crystal  symmetry  functional  ω<sub>p</sub> [eV]
Ca-Ru-Cu compound Ca<sub>3</sub>RuCu<sub>2</sub>  P6<sub>3</sub>/mcm  ML-r²SCAN  3.03